ML estimates for materials that may not exist.

NbPdTe2 (P21/c), (11-1) surface
functional: ML-r²SCAN+rVV10
WF: 4.71 eV

triclinic GdKMg13S3Te12 (P-1)
functional: ML-r²SCAN+U
incompressibility: 33.1 GPa

Co2Ti2S7 (Fd-3m)
functional: ML-r²SCAN+U
estimated energy gap: 0.13 eV

Pt2Sn3/ZnO(000-1) interface
functional: ML-r²SCAN with HSE06 band edges
remark: this method failed a lab check
E_c − E_F at the interface: 0.45 eV

ZnAl6 (Cmcm)
functional: ML-r²SCAN
Drude plasma energy ħΩ_p: 9.44 eV

hexagonal HgInLu(10-11) slab (P6_3mc)
functional: ML-RPBE
adsorption energy of atomic oxygen at the GGA-RPBE level: -2.15 eV

monoclinic Ag2Co6Ge4InZn3 (Pm)
functional: ML-r²SCAN
electrical resistivity at 300 K: 36.2 micro-ohm cm

Nb4Mn6ZnGa (P-3m1), (11-20) surface
functional: ML-r²SCAN
surface energy: 2.17 J m-2

amorphous C52W48 oxide
functional: ML-r²SCAN
remark: a learned potential made the glass
static dielectric constant: 8.6

orthorhombic In3Pt4Zr2 (Cmce)
functional: ML-r²SCAN
Drude plasma energy ħΩ_p: 2.83 eV

hexagonal Zr (P6_3/mmc), Ga at infinite dilution
functional: ML-r²SCAN
heat of solution ΔH_sol from the pure element: -0.88 eV

Y5GeAs3Te (P1), (100) surface
functional: ML-r²SCAN+rVV10
surface energy: 0.86 J m-2

orthorhombic FeAl3Si2(001) on an orthorhombic KNbO3(010) substrate
functional: ML-r²SCAN+rVV10
remark: this method failed a lab check
work of separation (WoS): 1.82 J m-2

hexagonal Ge2Sc3SiTc3 (P-62m)
functional: ML-r²SCAN
incompressibility: 160 GPa

triclinic SScSeTe2Y (P1), sulfur vacancy diffusion, ion charge: -2, path: the easiest
functional: ML-r²SCAN on a learned potential's paths
barrier height for migration: 1.43 eV

monoclinic Mo2Te3 (P2_1/m), pair of Te_Mo and Mo_Te antisite defects, charge: 0
functional: ML-r²SCAN
close anti-site pair energy: 4.54 eV